Machine-learning estimates, not calculations

[surrogate HSE06] monoclinic HfO2 in P21/c, Nb on Hf's site next to Ti on Hf's site: binding energy (Fermi level at the host's own trapped hole's level, isolated defects minus complex) = -0.1 eV
[ML-HSE06] 4H-SiC in P63mc, Ti on Si's site next to interstitial Mn: binding energy (neutral pair from neutral constituents, isolated defects minus complex) = 0.87 eV